Estimated by a model fitted to DFT

| compound | method | ideal work of separation (W$_{sep}$) [J m⁻²] |
|---|---|---|
| Pb$_{2}$ZrTiO$_{6}$(110) [I4mm] [perovskite (100)]/Th$_{3}$N$_{4}$(0001) [R-3m] stack | estimated r²SCAN+rVV10 | 1.69 |